Estimates, from a fitted model

Each compound, then its ML-estimated static dielectric constant
GdTa0.9TiSb0.1O6 [Pnma] = 39.6
Cu4Ta2O9 [P-3c1] = 15.2
Sr$_5$Ta$_{1.76}$Nb$_{2.24}$O$_{15}$ = 36.1
Li$_2$Gd$_2$Nb$_2$Cu$_2$O$_{11}$ = 23.3
SrGd$_2$PtO$_5$ = 22.4
Be$_3$Sb$_6$W$_2$I$_6$O$_{15}$ = 14.9
Ni$_{0.6}$Zn$_{0.4}$O = 13.8
Ba$_9$Ce$_2$Ti$_{12}$O$_{36}$ = 161